Learned estimates of DFT results for real and hypothetical materials (not first-principles results)

Calculations on rhombohedral Bi3Se2 (R-3m) with ML-DFT-r2SCAN yield a ρ(300 K) of 87 μΩ-cm. Calculations on rhombohedral Mo3Ti (R-3m) with ML-DFT-r2SCAN yield a ρ(300 K) of 11 μΩ-cm. Calculations on monoclinic Sn5Cu2Sc3Zr2Na4 (Cm) with ML-DFT-r2SCAN yield a ρ(300 K) of 99 μΩ-cm. Calculations on orthorhombic Sn3AlSr (Pmma) with ML-DFT-r2SCAN yield a ρ(300 K) of 32 μΩ-cm. With ML-DFT-r2SCAN, we obtain for cubic Y4As3O (Im-3m) a ρ(300 K) of 33 μΩ-cm. Calculations on monoclinic CuPt6Rh (C2/m) with ML-DFT-PBEsol yield a ρ(300 K) of 26 μΩ-cm. Calculations on tetragonal GaMg (P4/mmm) with ML-DFT-r2SCAN yield a ρ(300 K) of 6 μΩ-cm. Calculations on tetragonal HfSiS (P4/nmm) with ML-DFT-r2SCAN yield a ρ(300 K) of 18 μΩ-cm. With ML-DFT-r2SCAN, we obtain for orthorhombic Pd3Ni2CdY3 (Fmmm) a ρ(300 K) of 26 μΩ-cm. With ML-DFT-PBEsol, we obtain for Li3Ni7P4 (C2/m) a ρ(300 K) of 39 μΩ-cm. With ML-PBEsol + spin-orbit coupling, we obtain for orthorhombic NiW2B2 (Immm) a ρ(300 K) of 25 μΩ-cm. Calculations on hexagonal CoH3Pd4Pt3 (P63/mmc) with ML-DFT-r2SCAN yield a ρ(300 K) of 14 μΩ-cm. With ML-DFT-r2SCAN, we obtain for monoclinic FeC (iron monocarbide) (C2/m) a ρ(300 K) of 28 μΩ-cm. Calculations on cubic GaV3C (Pm-3m) with ML-DFT-r2SCAN yield a ρ(300 K) of 69 μΩ-cm. Calculations on Mn3Ga3Fe7Ni5 (P63/mcm) with ML-DFT-PBEsol yield a ρ(300 K) of 27 μΩ-cm. Calculations on hexagonal Mg5CSb3 (P63/mcm) with ML-PBEsol + spin-orbit coupling yield a ρ(300 K) of 76 μΩ-cm. With ML-DFT-PBEsol, we obtain for Sc3Ir3Pt2Ga (P-62m) a ρ(300 K) of 20 μΩ-cm. Calculations on Gd4GaTe3 (P2/c) with ML-DFT-r2SCAN yield a ρ(300 K) of 45 μΩ-cm. With ML-DFT-r2SCAN, we obtain for NiPt3 (Pm-3m) a ρ(300 K) of 10 μΩ-cm. Calculations on tetragonal AlCoFe2C (P4/mmm) with ML-DFT-PBEsol yield a ρ(300 K) of 45 μΩ-cm. Calculations on monoclinic ordered La2As3Se0.25S0.75 (Cm) with ML-DFT-r2SCAN yield a ρ(300 K) of 43 μΩ-cm. Calculations on Ti9SnS16 (P-3m1) with ML-DFT-r2SCAN yield a ρ(300 K) of 125 μΩ-cm. With ML-DFT-r2SCAN, we obtain for tetragonal AuPt2CaSi (I4mm) a ρ(300 K) of 16 μΩ-cm. Calculations on LaY3Cu15As4Pd5 (I4mm) with ML-DFT-r2SCAN yield a ρ(300 K) of 27 μΩ-cm.